We used a machine-learned model to estimate what the named method would give for every value below; these are not calculations or measurements. Some random noise has been added.

For the O_i defect and substitutional Fe on the Si site on neighbouring sites in silicon, the estimated HSE06 pair binding energy (energy of the isolated neutral defects minus that of the neutral pair) is 0.1 eV.
Modelling germanium with Na on a host lattice site sitting right next to W on a host lattice site with estimated HSE06, one finds that the binding energy (neutral pair relative to its separate neutral parts, positive if bound) is about 2.1 eV.
Next is the C_Si substitutional defect at the interface that Si(111) forms with WB2 (relaxed from COD 1510852) (remark: an idealized interface), where estimated r2SCAN puts the best-site segregation energy at -1.6 eV.
Estimated r2SCAN bulk-to-interface transfer energy (dopant energy at the best interface site minus that in the semiconductor) for amorphous Zr0.9Al0.1O1.95 on Si(001) with interstitial Fe at the interface (remark: an idealized interface; a learned potential made the glass): about 0.2 eV.
